Surrogate-model predictions for known or invented materials:

Crystal & Symmetry & Functional & Remark & Result \\
\hline
amorphous SiO2/HfO2 with an oxide layer of 50% Lu and 50% Sc & - & ML-r2SCAN meta-GGA & a learned potential made the glass; this method failed a lab check; the HfO2 is largely crystalline & threshold shift -0.19 V \\
NiZrTeO₆ & #163 & ML-r²SCAN+U & - & bulk modulus 137 GPa \\